Estimated by a model fitted to DFT

| Formula | Symmetry | System | Theory | Remark | Result |
|---|---|---|---|---|---|
| alpha-Al2O3 | - | K–P defect pair (K(i)–P(Al)) | ML-hybrid DFT (HSE06) | shallow levels aren't counted | transition level above valence band (-1/-3) 6.83 eV |
| InGaZnO4 | P2/m | Mn–Fe defect pair (Mn(i)–Fe(Zn)), an ordered alloy | ML-hybrid DFT (HSE06) | shallow levels aren't counted | transition level above valence band (+1/0) 2.79 eV |
| zinc-blende InP | - | Ti–Mg defect pair (Ti(In)–Mg(In)) | estimated hybrid DFT (HSE06) | shallow levels aren't counted | transition level above valence band (0/-1) 1.31 eV |
| alpha-quartz GeO2 | P3121 | Cd on Ge's site next to P on Ge's site | estimated hybrid DFT (HSE06) | shallow levels aren't counted | transition level above valence band (+2/+1) 0.15 eV |